# Machine-learning estimates for known or invented materials

At the ML-r2SCAN+rVV10 level, non-crystalline W–La–O–N (23 at.% W, 4.4 at.% La, 66.8 at.% O and 5.8 at.% N) (remark: a learned potential made the glass) shows a formation energy per atom of -2.37 eV/atom.

At the ML-r2SCAN+rVV10 with HSE06 band edges level, the CuAu(101)/LaGaO3(120) interface shows an n-type Schottky barrier height of 2.69 eV.

According to ML-r2SCAN+rVV10, La15N17 (space group I4mm, No. 107) has a shear modulus of elasticity of 50 GPa.

According to ML-r2SCAN+rVV10 with HSE06 band edges, a Fm-3m Rh(100) contact on R-3m Ge4As2Te7(0001) (remark: this method failed a lab check) has an n-type Schottky barrier height of 0.16 eV.

According to an ML model of a dielectric-dependent hybrid + spin-orbit coupling, a β-Al1.25Ga0.75O3/β-Al1.5In0.5O3 heterostructure (substrate: β-Al0.5Ga1.5O3(010)) (remark: this method failed a lab check) has a conduction band offset Ec(β-Al1.5In0.5O3) − Ec(β-Al1.25Ga0.75O3) of -0.58 eV.

According to ML-r2SCAN+rVV10 with HSE06 band edges, I4_1/amd TiO2(101) deposited on Pnma Sb2Se3(100) has a valence band offset Ev(TiO2) − Ev(Sb2Se3) of -2.69 eV.

According to ML-r2SCAN meta-GGA, the (001) surface of V3In2 (space group I4/mmm) has an E_surf of 0.76 J m⁻².

At the ML-HSE06 + spin-orbit coupling level, a Zn0.25Mg0.75S0.4375Te0.5625/In0.8125Al0.1875As0.8125Sb0.1875 heterostructure (substrate: GaSb(110)) (remark: this method failed a lab check) shows a valence band offset Ev(Zn0.25Mg0.75S0.4375Te0.5625) − Ev(In0.8125Al0.1875As0.8125Sb0.1875) of -0.97 eV.

At the ML-r2SCAN with hybrid band edges level, Lu0.7Ti0.3O1.41N0.16 in contact with GaN (remark: a learned potential made the glass; this method failed a lab check) shows a ΔEc (Lu0.7Ti0.3O1.41N0.16 minus GaN) of 1.15 eV.

At the ML-DFT (PBEsol) level, the (0001) surface of NbTiInC (space group P-3m1) shows an E_surf of 1.97 J m⁻².

According to ML-HSE06 hybrid DFT, the NaBi(SO4)2 (001) surface (space group P2_1/m, No. 11) (from the bulk band edges) has an ionization potential of 8.52 eV.

According to ML-r2SCAN+D3, non-crystalline GeAsTeSe (atomic ratio Ge:As:Te:Se = 10:24:54:12) (remark: a learned potential made the glass) has a formation energy per atom of 0.07 eV/atom.

According to ML-r2SCAN meta-GGA, LiEu4Sn3O12 (space group P-1, No. 2) has a Drude plasma energy ħΩ_p of 0.28 eV.

According to ML-r2SCAN meta-GGA, Sr2Ga5Sn (space group P-1, No. 2) has a shear modulus of elasticity of 30.4 GPa.

According to ML-r2SCAN+rVV10 with HSE06 band edges, P4_2/mnm MgF2(110) deposited on Fm-3m BaS(100) has a valence band offset Ev(MgF2) − Ev(BaS) of -5.35 eV.

According to ML-r2SCAN+rVV10, the Na3Ce2Br9 (0001) surface (space group P6_3/mmc, No. 194) has an E_surf of 0.19 J m⁻².

At the ML-r2SCAN+rVV10 with HSE06 band edges level, a Tl-for-Ag substitution in AgInTeS (space group Cc, No. 9) (optimal growth conditions for forming the defect) (remark: further charges may be stable) shows an E_form (EF at midgap) of 0.80 eV.

At the ML-r2SCAN+rVV10 level, amorphous Zr46Hf29Ti25 oxide (remark: a learned potential made the glass) shows a material density of 6.33 g/cm³.

According to ML-r2SCAN meta-GGA, Nb3VO8F4 (space group P2_1/c, No. 14) has a hole effective mass mh* of 4.8 m0.

At the ML-r2SCAN meta-GGA level, Lu2V7BRh8Au8 (space group Fmm2, No. 42) shows a bulk modulus B of 172 GPa.

According to ML-r2SCAN meta-GGA, CrMoRu3C3 (space group P4/mbm, No. 127) has a shear modulus of elasticity of 174 GPa.

According to ML-HSEsol, Cu3TaTe2Se2 (space group Cmm2, No. 35) (remark: without LO-TO splitting) has a highest phonon wavenumber at q = 0 (without LO–TO splitting) of 287 cm^-1.

According to ML-r2SCAN+rVV10, amorphous Zr39Ga22Sb20Sn19 oxide (remark: a learned potential made the glass) has a modulus of elasticity of 121 GPa.

At the ML-r2SCAN meta-GGA level, the ZnBeSe2 (001) surface (space group P-4m2, No. 115) shows an ionization potential of 5.62 eV.

At the ML-r2SCAN+rVV10 level, C10H10CuN6O6 (space group Pm-3m, No. 221) shows a bulk modulus B of 33.1 GPa.

At the ML-r2SCAN meta-GGA level, MoNi2Si3 (space group Pmc2_1, No. 26) shows a formation energy per atom of -0.46 eV/atom.

According to ML-r2SCAN meta-GGA, the TlAgCu2As2S6 (011) surface (space group I222, No. 23) has an E_surf of 0.25 J m⁻².

At the ML-r2SCAN meta-GGA level, Ta3Zn2 (space group P4/mmm, No. 123) shows a formation energy per atom of -0.04 eV/atom.

At the ML-r2SCAN+rVV10 with HSE06 band edges level, P212121 Ag2SiO3(001) on Pnma K2SO4(100) shows a valence band offset Ev(Ag2SiO3) − Ev(K2SO4) of 2.04 eV.

At the ML-r2SCAN meta-GGA level, the Sc10NbSb17S48 (001) surface (space group C2/m, No. 12) shows a H adsorption energy (r2SCAN) of 0.00 eV.

At the ML-HSE06 hybrid DFT level, Ba2GaTaO6 (space group R-3m) shows an ε∞ of 4.09.

At the ML-HSE06 hybrid DFT level, a vacant H site in C11H11CaNO7 (space group P-1, No. 2) (remark: further charges may be stable) shows a donor level (+/0) above Ev of 1.49 eV.